Estimated by a model fitted to DFT

ML-HSE06 run on silicon, one H atom in an interstitial position and the Cr_i defect side by side finished: binding energy with pair and constituents neutral = 2.1 eV
ML-HSE06 run on hafnon, HfSiO4, substitutional sulfur on the oxygen sublattice paired with interstitial fluorine (remark: shallow levels aren't counted) finished: ε(+2/+1) measured down from the conduction band edge = 5.68 eV